Rough figures, taken from calculations and perturbed at random.

Modelling a titanium-for-zirconium substitution complexed with a magnesium-for-zirconium substitution in monoclinic O₂Zr (P2₁/c) with approximate HSE06 hybrid DFT, one finds that the E_b for neutral defects (isolated defects minus complex) is -0.07 eV.
Approximate r2SCAN meta-GGA predicts the solute-vacancy binding energy (positive = attractive) for V_Au-mediated Ni_Au diffusion in fcc Au (Fm-3m) (remark: 2 of the search's elastic bands or relaxations gave no result, which could hide a lower path) to be 0.0 eV.
Approximate r2SCAN meta-GGA | the Al₂O₃–crystalline Ti₃ZrN₄ interface, with 2 interfacial O atoms per nm² (remark: a learned potential made the glass) | work of separation W_sep without relaxation | 2.97 J m-2
Based on approximate r2SCAN meta-GGA, the Gibbs energy of GB segregation for a solid solution of nitrogen in molybdenum at a temperature of 750 K is estimated at about -1.84 eV.
In the case of Ge in place of Al, Ga or In at the interface of In0.5Al0.5As on In0.5Ga0.5As(001) (1.44×10¹⁴ per cm²), the E_rel (In site, In₀.₅Al₀.₅As interior, main interface site = 0) from approximate HSE06 hybrid DFT is about 0.01 eV.
Note on Si in place of Al or Ga at the interface of Al0.25Ga0.75As on GaAs(001) (1.56×10¹⁴ per cm²): solute energy measured from the principal interface site (substitutional for Ga, third GaAs atomic plane) with approximate r2SCAN meta-GGA is about 0.02 eV.
Entry for Cl migration by the interstitial mechanism in GaN (P63mc, wurtzite, charge +1): approximate r2SCAN meta-GGA ΔE_m for 3D migration = about 1.4 eV.
The entry for a vacancy of N next to a vacancy of Si in Si2N2O (Cmc21) (remark: v_N–v_Si can rearrange into a lower defect; v_N can rearrange into a lower defect; v_Si can rearrange into a lower defect) records the approximate PBE0 E_b for V_N[1+] + V_Si[1−] → (V_N-V_Si)[0] (isolated defects minus complex) as 4.45 eV.
Within the approximate r2SCAN+rVV10 with HSE06 band edges approximation, the E_c − E_F at the interface for Pm-3m ZrRu(111) on Pca21 CoAsS(010) (remark: this method failed a lab check: a barrier's change between two metals on one substrate) takes the value about 1.1 eV.
The approximate HSE06 + spin-orbit coupling functional places the band offset VBM(first layer) − VBM(second layer) for Hg0.1875Zn0.8125Te/ZnTe on ZnTe(001) at about 0.1 eV.
Approximate r2SCAN meta-GGA | a solid solution of yttrium in molybdenum at a temperature of 550 K | segregation energy at the most favourable site | -2.1 eV
For reference, the approximate r2SCAN (VASP, relaxed) electron SBH shift for the Ge-site P impurity in the amorphous overlayer of the Ti₀.₅₀(Si,Ge)0.50/Si₀.₅Ge₀.₅ contact (wide sample #4, site #6, neighbors Ti ×5, Ge ×1, Si ×1) is about -0.1 eV.
Estimated segregation energy at the most favourable site for a solid solution of oxygen in molybdenum at a temperature of 900 K (approximate r2SCAN meta-GGA): -2.84 eV.
The band offset VBM(first layer) − VBM(second layer) that approximate HSE06 + spin-orbit coupling assigns to a Hg₀.₅₆₂₅Cd₀.₄₃₇₅Te/Zn₀.₅Mg₀.₅Se₀.₁₂₅Te₀.₈₇₅ heterostructure (substrate: Zn₀.₀₆₂₅Mg₀.₉₃₇₅Te(001)) is 0.62 eV.
The approximate r2SCAN+rVV10 with HSE06 band edges data give the band offset CBM(film) − CBM(substrate) for the SiO₂(001) [P4₃2₁2]/GaN(11-20) [P6₃mc] heterointerface as about 1.52 eV.
The short answer is that the approximate r2SCAN meta-GGA segregation energy at the most favourable site for a solid solution of tellurium in tantalum at a temperature of 600 K is -0.3 eV.
Evaluating the E_b for E_F = E_v + E_g/2 (isolated defects minus complex) for C on Si's site next to N on Si's site in diamond cubic Si (Fd-3m) with approximate HSE06 hybrid DFT gives about 0.14 eV.
In this work, the (0/1−) level relative to the valence band maximum for a tungsten-for-hafnium substitution complexed with a scandium-for-hafnium substitution in ordered Hf₀.₅Zr₀.₅O₂ (Pc, ordered alloy phase) at the approximate HSE06 hybrid DFT level is 3.6 eV.
